Estimated by a model fitted to DFT

- anatase TiO2 [I41/amd], Ti monovacancy immediately neighbouring one Be atom in place of a host Ti atom: estimated HSE06 energy gain upon Be_Ti(0) + v_Ti(0) → Be_Ti–v_Ti(0) 1.08 eV
- α-Al2O3 [R-3c], substitutional Ag on the Al sublattice next to Fe substituting for Al: ML-HSE06 binding energy (attraction positive) for Ag_Al(0) + Fe_Al(0) → Ag_Al–Fe_Al(0) 0.79 eV
- β-Ga2O3, Y atom occupying a Ga site beside Ca in place of one Ga atom: estimated HSE06 pair binding energy (Ca_Ga(+1) + Y_Ga(0) → Ca_Ga–Y_Ga(+1)) 0.19 eV
- CaF2 [Fm-3m], interstitial B atoms carrying total charge +1, fluorite-type: ML-estimated r2SCAN hopping barrier for long-range diffusion 0.9 eV
- 4H-SiC, Cl occupying one Si site and one As atom in place of a host Si atom side by side: surrogate HSE06 binding energy for all-neutral constituents 1.43 eV
- cubic BN, Li at a site normally held by B and Ag substituting for B side by side: surrogate HSE06 binding energy at E_F = the conduction band's bottom -1.95 eV
- baddeleyite (ZrO2), Cr interstitial directly beside a vacant Zr site: ML-HSE06 energy released by the reaction v_Zr(-1) + Cr_i(+2) → v_Zr–Cr_i(+1) 3.98 eV
- diamond cubic Si [Fd-3m], Co_i interstitial paired with a K interstitial: estimated HSE06 pair binding energy (Co_i(+1) + K_i(+1) → Co_i–K_i(+2)) -0.21 eV
- rutile stannic oxide [P42/mnm], migration of the vanadium interstitial, charge state +2: ML-predicted hybrid DFT (HSE06) migration barrier 0.98 eV
- orthorhombic Si2N2O, Al_Si-S_N complex: ML-estimated HSE06 binding energy (positive if they attract) (Al_Si(-1) + S_N(+1) → Al_Si–S_N(0)) 1.14 eV
- monoclinic HfO2, interstitial Cr next to interstitial H: ML-HSE06 binding energy (attraction positive) for Cr_i(+3) + H_i(+1) → Cr_i–H_i(+4) -0.51 eV
- Hf0.5Zr0.5O2 in hafnia's polar orthorhombic form, with Hf and Zr in alternate (001) planes, nearest-neighbor pair of Mg on the Zr site and substitutional Ca on the Hf sublattice: surrogate HSE06 (remark: shallow levels aren't counted) thermodynamic charge transition level (+1/0) from the valence band 0.67 eV
- ZnSe [F-43m], Lu migration by the interstitial mechanism, zinc-blende, charge +1: surrogate r2SCAN rate-limiting migration barrier 1.24 eV
- MgO [Fm-3m], first-neighbour pair formed by the Mg vacancy and F on the O sublattice: ML-estimated HSE06 binding energy evaluated at the conduction band's bottom 1.36 eV
- bixbyite Sc2O3, C on Sc's site next to N on O's site: ML-estimated HSE06 binding energy (positive if they attract) (C_Sc(+1) + N_O(+1) → C_Sc–N_O(+2)) 1.79 eV
- AlAs [F-43m], Ca_i carrying total charge +2, zinc-blende: estimated r2SCAN diffusion barrier 1.56 eV
- bulk 2H-WSe2, Be at a W site next to a Cd_W substitution: estimated HSE06 binding energy with pair and constituents neutral 1.21 eV
- ZnO [P63mc], interstitial Ti in charge state +3, wurtzite: ML-predicted HSE06 migration barrier 1.28 eV
- cuprite Cu2O, F in place of one O atom paired with Ge replacing a Cu atom: surrogate HSE06 binding energy (positive if they attract) (between neutral defects) 1.73 eV
- C [Fd-3m], S migration by the vacancy mechanism, diamond-cubic, on C's site, paired with a vacancy of C, charge -2: ML-predicted HSE06 migration barrier 7.39 eV
- HfSiO$_{4}$ (hafnium silicate) [I4$_{1}$/amd, No. 141], interstitial Ni atom complexed with an interstitial vanadium atom: surrogate HSE06 hybrid DFT (remark: shallow levels aren't counted) transition level above valence band (+2/+1) 3.5 eV
- hexagonal La2O3, 1NN complex of I at a site normally held by O with an extra Na atom between lattice sites: estimated HSE06 binding energy (positive if they attract) (I_O(+5) + Na_i(+1) → I_O–Na_i(+6)) -0.33 eV
- bixbyite In2O3, interstitial Te atoms in charge state +6: ML-estimated HSE06 energy barrier for diffusion (excluding formation) 2.27 eV
- ZB InP, Se_P substitutional defect adjacent to the Cl_P substitutional defect: ML-HSE06 binding energy of the neutral pair 0.16 eV
- wurtzite GaN [P63mc], Lu substituting for Ga next to substitutional Zn on the Ga sublattice: ML-estimated HSE06 equilibrium binding energy at the conduction band's bottom 0.05 eV
- tetragonal SrTiO3 [I4/mcm], Fe_Ti-H_i complex: surrogate HSE06 binding energy (attraction positive) for Fe_Ti(0) + H_i(+1) → Fe_Ti–H_i(+1) 0.14 eV
- zinc-blende ZnS, single Mg atom replacing Zn next to an interstitial N atom: ML-HSE06 (remark: shallow levels aren't counted) E_C − ε(+1/0) 2.55 eV
- cubic Y2O3 [Ia-3], As on O's site next to Se on O's site: ML-HSE06 energy released by the reaction As_O(-1) + Se_O(0) → As_O–Se_O(-1) 0.48 eV
- wurtzite AlN [P63mc], Be on Al's site next to interstitial Be: estimated HSE06 (remark: shallow levels aren't counted) transition level above valence band (+1/-1) 4.71 eV
- low quartz (SiO2), K_i-K_i pair: surrogate HSE06 pair binding energy for a Fermi level at mid-gap -0.95 eV
- zinc-blende GaP, complex of carbon replacing a phosphorus atom and lanthanum on the gallium site: ML-HSE06 neutral binding energy 0.43 eV
- zinc-blende BAs, fluorine replacing an arsenic atom paired with sulfur in place of one arsenic atom: ML-estimated HSE06 energy gain upon F_As(0) + S_As(+1) → F_As–S_As(+1) 0.77 eV